Estimates, from a fitted model

# ML-estimated energy gap [eV]; ML-estimated Debye temperature [K]; ML-estimated T_m [K]; ML-estimated hardness [GPa]; ML-estimated bulk modulus [GPa]
Ta0.1GaP0.9O4: 6.21 397 1260 7.0 42.8
Zn3TlRbSe5: 1.86 197 1100 1.48 35.2
Tb0.95Dy0.05SmS3: 2.10 285 1858 3.25 81
Cr2ScO4: 2.75 602 2497 13.7 185
AgGaGe2S6: 2.82 250 1001 3.31 35.2
Li2Si6S13: 3.85 293 980 2.63 24.2
Rb2NaVO4: 3.90 280 1172 2.19 37.5
Zn3As1.9In0.1: 1.05 258 1200 2.82 65